formula & method & remark & metal gate effective work function [eV] \\
\hline
IrY on amorphous HfO2 & ML-DFT (r2SCAN) & a learned potential made the glass; this method failed a lab check & 3.45 \\
crystalline Mo$_3$YN$_4$–Al$_2$O$_3$ interface & ML-DFT (r2SCAN) & a learned potential made the glass; this method failed a lab check & 3.46 \\
FePd–ZrO$_2$ interface, interfacial oxygen 2 nm⁻² & ML-DFT (r2SCAN) & a learned potential made the glass; this method failed a lab check & 4.74 \\
AgCa–Al$_2$O$_3$ interface, interfacial oxygen 4.5 nm⁻² & ML-DFT (r2SCAN) & a learned potential made the glass; this method failed a lab check & 3.50 \\
crystalline TaPt on amorphous HfO2 with 4.5 O/nm² between them & ML-DFT (r2SCAN) & a learned potential made the glass; this method failed a lab check & 4.52 \\
crystalline IrW–HfSiO$_4$ interface, interfacial oxygen 7 nm⁻² & ML-DFT (r2SCAN) & a learned potential made the glass; this method failed a lab check & 5.73 \\
crystalline Tc–ZrO$_2$ interface & ML-DFT (r2SCAN) & a learned potential made the glass; this method failed a lab check & 4.24 \\
crystalline MoTa–Al$_2$O$_3$ interface & ML-DFT (r2SCAN) & a learned potential made the glass; this method failed a lab check & 4.15 \\
Sr$_3$Ni–ZrO$_2$ interface & ML-DFT (r2SCAN) & a learned potential made the glass; this method failed a lab check & 3.54 \\
crystalline Re3VC4 on amorphous Al2O3 with 7 O/nm² between them & ML-DFT (r2SCAN) & a learned potential made the glass; this method failed a lab check & 4.95 \\
largely disordered LuTi–ZrO$_2$ interface, interfacial oxygen 7 nm⁻² & ML-DFT (r2SCAN) & a learned potential made the glass; this method failed a lab check & 3.44 \\
crystalline Os–ZrO$_2$ interface & ML-DFT (r2SCAN) & a learned potential made the glass; this method failed a lab check & 4.56 \\
Pt$_3$Be–ZrO$_2$ interface & ML-DFT (r2SCAN) & a learned potential made the glass; this method failed a lab check & 4.91 \\
crystalline Ru$_3$W–SiO$_2$ interface & ML-DFT (r2SCAN) & a learned potential made the glass; this method failed a lab check & 4.48 \\
Cd$_3$Ta–Al$_2$O$_3$ interface & ML-DFT (r2SCAN) & a learned potential made the glass; this method failed a lab check & 3.84 \\
Au$_3$Ag–HfO$_2$ interface, interfacial oxygen 4.5 nm⁻² & ML-DFT (r2SCAN) & a learned potential made the glass; this method failed a lab check & 6.14 \\
AuTl–ZrO$_2$ interface & ML-DFT (r2SCAN) & a learned potential made the glass; this method failed a lab check & 4.07 \\
MoW–Al$_2$O$_3$ interface & ML-DFT (r2SCAN) & a learned potential made the glass; this method failed a lab check & 4.00 \\
crystalline Zr$_3$Mo–Al$_2$O$_3$ interface & ML-DFT (r2SCAN) & a learned potential made the glass; this method failed a lab check & 3.63 \\
largely disordered BeW–Al$_2$O$_3$ interface & ML-DFT (r2SCAN) & a learned potential made the glass; this method failed a lab check & 4.13 \\
crystalline Hf3BeC4 on amorphous Al2O3 & ML-DFT (r2SCAN) & a learned potential made the glass; this method failed a lab check & 4.03 \\
crystalline Mo$_3$VC$_4$–ZrO$_2$ interface, interfacial oxygen 7 nm⁻² & ML-DFT (r2SCAN) & a learned potential made the glass; this method failed a lab check & 4.41 \\
crystalline IrPd on amorphous ZrO2 & ML-DFT (r2SCAN) & a learned potential made the glass; this method failed a lab check & 5.01 \\
TaSi3 on amorphous Al2O3 with 7 O/nm² between them & ML-DFT (r2SCAN) & a learned potential made the glass; this method failed a lab check & 4.32 \\
crystalline Sb–ZrO$_2$ interface & ML-DFT (r2SCAN) & a learned potential made the glass; this method failed a lab check & 4.49 \\
crystalline RhTi–ZrO$_2$ interface, interfacial oxygen 4.5 nm⁻² & ML-DFT (r2SCAN) & a learned potential made the glass; this method failed a lab check & 3.94 \\
Zr$_3$Si–SiO$_2$ interface & ML-DFT (r2SCAN) & a learned potential made the glass; this method failed a lab check & 3.70 \\
Ru$_3$Pb–ZrO$_2$ interface & ML-DFT (r2SCAN) & a learned potential made the glass; this method failed a lab check & 4.35 \\
MgSr on amorphous Al2O3 & ML-DFT (r2SCAN) & a learned potential made the glass; this method failed a lab check & 3.27 \\
Pt$_3$Al–SiO$_2$ interface & ML-DFT (r2SCAN) & a learned potential made the glass; this method failed a lab check & 4.87 \\
Lu$_3$Ni–HfO$_2$ interface & ML-DFT (r2SCAN) & a learned potential made the glass; this method failed a lab check & 3.30 \\